Surrogate-model predictions for real and hypothetical materials (not simulated directly).

Compound	Functional	Remark	Average coordination number Z
Te-As-Se glass (33 at.% As and 6 at.% Se, balance Te)	ML-r2SCAN+rVV10	a learned potential made the glass	2.4
W-Cu-N-Hf glass (20 at.% Cu, 16 at.% N and 13 at.% Hf, balance W)	ML-r²SCAN	a learned potential made the glass	11.1
amorphous Ge28As8Te64	ML-r2SCAN+rVV10	a learned potential made the glass	2.7
Ni-Cu-B glass (7 at.% Cu and 7 at.% B, balance Ni)	ML-r²SCAN	a learned potential made the glass	12.2
amorphous Sb41Ge4Te55	ML-r2SCAN+rVV10	a learned potential made the glass	2.7
Co-B-Nb-Ca glass (13 at.% B, 8 at.% Nb and 6 at.% Ca, balance Co)	ML-r²SCAN	a learned potential made the glass	12.0
amorphous Fe82Al14B4	ML-r²SCAN	a learned potential made the glass	12.5
Si$_{0.368}$B$_{0.265}$N$_{0.368}$:H glass (32 at.% H, 1.978 g/cm3)	ML-r2SCAN+rVV10	a learned potential made the glass; the potential biases the coordination	3.5
Se-Te-Ga glass (25 at.% Te and 11 at.% Ga, balance Se)	ML-r2SCAN+rVV10	a learned potential made the glass	2.4
S-Sn-Na glass (16 at.% Sn and 3 at.% Na, balance S)	ML-r2SCAN+rVV10	a learned potential made the glass	2.6
Co-B-Mo glass (33 at.% B and 8 at.% Mo, balance Co)	ML-r²SCAN	a learned potential made the glass	11.8
SiN$_{0.695}$ glass (2.607 g/cm3)	ML-r2SCAN+rVV10	a learned potential made the glass; the potential biases the coordination	3.6
Zr-Ni glass (42 at.% Ni, balance Zr)	ML-r²SCAN	a learned potential made the glass	12.2
Ge-S-La glass (38 at.% S and 8 at.% La, balance Ge)	ML-r2SCAN+rVV10	a learned potential made the glass	3.6
Ni-Pt-Ge glass (37 at.% Pt and 26 at.% Ge, balance Ni)	ML-r²SCAN	a learned potential made the glass	11.3
amorphous Co78Y22	ML-r²SCAN	a learned potential made the glass	12.1
amorphous Te41P59	ML-r2SCAN+rVV10	a learned potential made the glass	2.6
Fe-P-Si glass (26 at.% P and 20 at.% Si, balance Fe)	ML-r²SCAN	a learned potential made the glass	10.3
B-P glass (23 at.% P, balance B)	ML-r2SCAN+rVV10	a learned potential made the glass	6.7
Ge-Te-Ag glass (23 at.% Te and 4 at.% Ag, balance Ge)	ML-r2SCAN+rVV10	a learned potential made the glass	3.7
Te-Ge-S-Bi glass (30 at.% Ge, 13 at.% S and 3 at.% Bi, balance Te)	ML-r2SCAN+rVV10	a learned potential made the glass	2.7
Ta-Cu glass (26 at.% Cu, balance Ta)	ML-r²SCAN	a learned potential made the glass	12.6
Sb-Se-Ge glass (41 at.% Se and 18 at.% Ge, balance Sb)	ML-r2SCAN+rVV10	a learned potential made the glass	2.8
Ni-P-La glass (35 at.% P and 24 at.% La, balance Ni)	ML-r²SCAN	a learned potential made the glass	9.5